# Surrogate-model predictions for known or invented materials (not simulated directly)

* Li16YMg7Pd8C8 [Cmce]: ML-r2SCAN plasma frequency 3.2 eV